| Compound | Space group | System | Method | Remark | Result |
|---|---|---|---|---|---|
| YC2 on a GaAs(001) substrate | - | - | ML-r2SCAN with HSE06 band edges | this method failed a lab check | electron barrier 0.41 eV |
| 25.4Ta2O5–50.7TiO2–23.9In2O3 glass (mol%) | - | - | ML-r2SCAN+rVV10 | a learned potential made the glass | density 6.43 g/cm³ |
| CdSe/AlAs0.9375P0.0625 on InP(001) | - | - | ML-HSE06 with spin–orbit coupling | this method failed a lab check | electron barrier from the first layer into the second 0.80 eV |
| ML ZrNCl supported on NbC(100) | - | - | ML-r2SCAN+rVV10 | - | unrelaxed work of separation 0.64 J/m² |
| Si93N7 glass (2.433 g/cc) | - | - | ML-r2SCAN+rVV10 | a learned potential made the glass | formation energy 0.15 eV/atom |
| tetragonal Ag2ZnSiS4 | I-4 | Ag/Zn site exchange, charge: 0 | ML-r²SCAN | - | energy to exchange two nearby atoms 0.52 eV |
| Ba3V2O8(0001)/Te(10-10) interface | - | - | ML-r2SCAN+rVV10 with HSE06 band edges | - | valence offset (film less substrate) -1.57 eV |
| cubic S2C | Fm-3m | neutral S monovacancy, S-rich conditions | ML-r²SCAN | - | formation energy 0.57 eV |